Machine-learning estimates, not calculations

| compound | method | remark | work of separation [J/m²] |
|---|---|---|---|
| Pm-3m AuZn(100) on P21/c TaON(11-1) | ML-predicted r²SCAN+rVV10 | this method failed a lab check: work of separation | 1.52 |
| I4/mcm Ta2Ni(110) on P21/m TiS3(001) | ML-predicted r²SCAN+rVV10 | this method failed a lab check: work of separation | 3.66 |
| Cmcm InVO4(010) on Fm-3m CdF2(111) | ML-predicted r²SCAN+rVV10 | - | 1.18 |
| Mo3Te4(10-11) [R-3] on Mo5Si3(110) [I4/mcm] | ML-predicted r²SCAN+rVV10 | - | 2.08 |
| VB(010) [Cmcm] on HfW2(110) [Fd-3m] | ML-predicted r²SCAN+rVV10 | - | 5.54 |
| Na(110) [Im-3m] on BAs(111)B [F-43m] | ML-predicted r²SCAN+rVV10 | this method failed a lab check: work of separation | 1.65 |
| ScAl3(100) [Pm-3m] on YbPd(111) [Pm-3m] | ML-predicted r²SCAN+rVV10 | - | 3.18 |
| NbAs(001) [I41md] on Bi2OS2(001) [P4/nmm] | ML-predicted r²SCAN+rVV10 | this method failed a lab check: work of separation | 2.22 |
| P21/c TaON(100) on I4/mmm Ba4As2O(001) | ML-predicted r²SCAN+rVV10 | - | 1.01 |
| WP2(010) [Cmc21] on ZnGeN2(010) [Pna21] | ML-predicted r²SCAN+rVV10 | this method failed a lab check: work of separation | 1.64 |
| ScSb(100) [Fm-3m] on InSe(0001) [R3m] | ML-predicted r²SCAN+rVV10 | this method failed a lab check: work of separation | 0.21 |
| PtSn(10-11) [P63/mmc] on Ti4O5(100) [I4/m] | ML-predicted r²SCAN+rVV10 | - | 2.88 |